Neural-network predictions for materials that may not exist:

1. Tl2ZrCl6 [#50]: ML-r2SCAN+rVV10 hole mass 1.71 m_e
2. InP0.8125As0.1875/Ga0.0625Al0.9375As heterojunction on a (001) InAs substrate: ML-HSE06+SOC (remark: this method failed a lab check) hole barrier from the first layer into the second -0.05 eV
3. CdZrN2 [#33], (100) face, from the bulk band edges: ML-DFT-r2SCAN ionization potential 4.58 eV
4. Ni5Pt3 [#119]: ML-DFT-r2SCAN plasma frequency 5.40 eV